Machine-learning estimates, not calculations

Calculations on cubic LaPt$_{2}$(111) on a tetragonal AlInP$_{2}$(100) [zincblende (110)] substrate with ML-predicted r2SCAN+rVV10 (remark: this method failed a lab check: work of separation) yield a work per unit area to separate the interface into two free surfaces of 1.92 J/m2.

Calculations on Fm-3m Ag(111) on P-31m SrSb2O6(10-11) with ML-predicted r2SCAN+rVV10 (remark: this method failed a lab check: work of separation) yield a work per unit area to separate the interface into two free surfaces of 0.87 J/m2.

With ML-predicted r2SCAN+rVV10, we obtain for tetragonal SnO(001) on an orthorhombic InSbS$_{3}$(001) substrate a work per unit area to separate the interface into two free surfaces of 0.28 J/m2.

With ML-predicted r2SCAN+rVV10, we obtain for Im-3m Mo(110) on P-4m2 CdZnTe2(112) [zincblende (110)] (remark: this method failed a lab check: work of separation) a work per unit area to separate the interface into two free surfaces of 2.04 J/m2.

With ML-predicted r2SCAN+rVV10, we obtain for monoclinic PbTi$_{3}$O$_{7}$(100) on a cubic NaCl(110) substrate a work per unit area to separate the interface into two free surfaces of 0.64 J/m2.

With ML-predicted r2SCAN+rVV10, we obtain for A15 W(110) on a cubic CoAl(110) substrate a work per unit area to separate the interface into two free surfaces of 4.57 J/m2.

Calculations on Pm-3m ScAl3(111) on P-31c Ti3O(0001) with ML-predicted r2SCAN+rVV10 yield a work per unit area to separate the interface into two free surfaces of 3.83 J/m2.

With ML-predicted r2SCAN+rVV10, we obtain for orthorhombic V$_{3}$B$_{4}$(110) on a cubic CsBr(100) substrate (remark: this method failed a lab check: work of separation) a work per unit area to separate the interface into two free surfaces of 0.49 J/m2.

With ML-predicted r2SCAN+rVV10, we obtain for Pm-3m TbHg(111) on I4/mmm NbPd3(101) a work per unit area to separate the interface into two free surfaces of 3.66 J/m2.

With ML-predicted r2SCAN+rVV10, we obtain for I4/mmm MoSi2(001) on Fm-3m CoSi2(111) a work per unit area to separate the interface into two free surfaces of 3.08 J/m2.

Calculations on Fm-3m Ag(111) on I41md TaAs(103) with ML-predicted r2SCAN+rVV10 yield a work per unit area to separate the interface into two free surfaces of 1.58 J/m2.

With ML-predicted r2SCAN+rVV10, we obtain for antifluorite Rh$_{2}$P(110) on a cubic MnS(100) substrate (remark: this method failed a lab check: work of separation) a work per unit area to separate the interface into two free surfaces of 1.3 J/m2.